Calculated results with some random noise added

| compound | space group | system | functional | remark | migration barrier (within the (0 0 1) plane) [eV] |
|---|---|---|---|---|---|
| WSe2 | P63/mmc | +1 state of the interstitial Ga atom, bulk 2H | approximate r2SCAN | r2SCAN's barrier changed by -0.13 eV from the smaller supercell to the larger, so it may not be converged in the cell's size | 1.05 |